Rough figures, taken from calculations and perturbed at random.

The value we adopt for the approximate r²SCAN lowest energy found at a separation of 4.48 Å relative to the nearest-neighbor pair (charge state -2) of a Ti-for-Hf substitution adjacent to a C-for-O substitution in hafnium zirconate (HfZrO4) (Pc, an ordered alloy) is 0.8 eV.
In approximate r²SCAN, the lowest energy found at a separation of 3.88 Å relative to the nearest-neighbor pair (charge state -1) associated with a N-for-O substitution adjacent to a Hf-for-Zr substitution in monoclinic zirconium oxide (P21/c) is 0.02 eV.
In approximate r²SCAN, the lowest energy found at a separation of 3.8 Å relative to the nearest-neighbor pair (charge state -3) associated with a Be vacancy defect adjacent to a Li-for-Be substitution in alpha-beryllia (remark: Li_Be–v_Be can rearrange into a lower defect) is -0.18 eV.
Modelling F on O's site next to Sn on Zn's site in wurtzite ZnO (P63mc) with approximate r²SCAN, one finds that the lowest energy found at a separation of 3.79 Å relative to the nearest-neighbor pair (charge state +3) is about -0.41 eV.
